Estimated by a model fitted to DFT

crystal, method, remark, work of separation [J/m^2]
Cmc2_1 BaZnF4(010) with a Pm-3m YPt3(100) overlayer, ML-estimated r²SCAN+rVV10, this method failed a lab check: work of separation, 0.7
Pmmn TaNi3(100) on R-3 CaPtF6(01-12), ML-estimated r²SCAN+rVV10, this method failed a lab check: work of separation, 1.8
Mg(0001)/berlinite-type AlPO4(10−12) interface, ML-estimated r²SCAN+rVV10, this method failed a lab check: a work of adhesion's change between two substrates, 0.7
P-3m1 Co2AlSi2(0001) with a P6_3/mmc Ru(10-11) overlayer, ML-estimated r²SCAN+rVV10, -, 4.5
Fm-3m CaS(100) with a Fm-3m Co2MnSn(110) overlayer, ML-estimated r²SCAN+rVV10, this method failed a lab check: work of separation, 0.9
Fm-3m PbSe(111) on I4/mmm Bi2O2Se(103), ML-estimated r²SCAN+rVV10, -, 0.4
Fm-3m NaBr(100) on Pnma ThS2(100), ML-estimated r²SCAN+rVV10, -, 0.3
P-42m AgIn5Se8(001) with a Pnma CaZrO3(010) overlayer, ML-estimated r²SCAN+rVV10, -, 0.7